## silicon aluminum calcium oxynitride glass (Al/(Si+Al+Ca) = 0.33, Ca/(Si+Al+Ca) = 0.23, N/(N+O) = 0.18)
ML-r2SCAN results
remark: a learned potential made the glass
low-frequency dielectric constant: 8.3

## hafnium aluminum oxynitride glass (Al/(Hf+Al) = 0.39, N/(N+O) = 0.5)
ML-r2SCAN+rVV10 results
remark: a learned potential made the glass
mass density ρ<sub>m</sub>: 7.87 g cm⁻³

## In<sub>x</sub>Ga<sub>1−x</sub>As (x = 0.8125)/AlP<sub>1−x</sub>Sb<sub>x</sub> (x = 0.375) on InP(110)
ML-HSE06 + spin-orbit coupling results
remark: this method failed a lab check
valence-band edge of In<sub>0.8125</sub>Ga<sub>0.1875</sub>As above that of AlP<sub>0.625</sub>Sb<sub>0.375</sub>: 0.21 eV

## a-SiO<sub>2</sub>/a-HfO<sub>2</sub> (oxide layer: 75% Nb + 25% Te)
ML-r2SCAN results
remark: a learned potential made the glass; this method failed a lab check; the HfO2 is largely crystalline
threshold voltage shift: -0.476 V

## Si<sub>0.69</sub>Zr<sub>0.17</sub>Al<sub>0.14</sub>O<sub>1.93</sub> glass
ML-r2SCAN results
remark: a learned potential made the glass
low-frequency dielectric constant: 5.73

## In0.375Ga0.625As/In0.75Ga0.25As on InP(001)
ML-HSE06 + spin-orbit coupling results
remark: this method failed a lab check
valence-band edge of In<sub>0.375</sub>Ga<sub>0.625</sub>As above that of In<sub>0.75</sub>Ga<sub>0.25</sub>As: -0.02 eV

## Pd<sub>3</sub>Pt<sub>12</sub>Ge [P4/mmm, #123]
ML-r2SCAN results
ħω_p: 4.59 eV

## Pd<sub>4</sub>Mg<sub>3</sub>As<sub>4</sub> [Pmmm, #47]
ML-r2SCAN results
ħω_p: 3.66 eV